Formula; Space group; Theory; Modulus of rigidity (G) [GPa]
TbAlGeO5; Pbam; ML-r2SCAN+U; 107